Rough figures, taken from calculations and perturbed at random

{"formula": "alpha-quartz SiO2", "case": "one C atom in place of a host Si atom immediately neighbouring the Cu_i defect", "xc": "approximate HSE06", "remark": "C_Si–Cu_i(-2) can rearrange into a lower defect; the host may rearrange around C_Si–Cu_i(-2); some electrons of C_Si–Cu_i(-2) may be the host's own; C_Si–Cu_i(-3) can rearrange into a lower defect; the host may rearrange around C_Si–Cu_i(-3); some electrons of C_Si–Cu_i(-3) may be the host's own; C_Si–Cu_i(-3) may not be converged; C_Si–Cu_i can rearrange into a lower defect", "-2/-3 charge-state transition energy above the VBM [eV]": 7.4}